ML-r²SCAN gives a-HfO2 with a crystalline MoAlN2 overlayer, interfacial oxygen 2 nm⁻² (remark: a learned potential made the glass) a unrelaxed work of separation of 3.94 J/m².

ML-r²SCAN with HSE06 band edges predicts that an YB12/Ge (111) Schottky junction (remark: this method failed a lab check) has an electron barrier of 0.55 eV.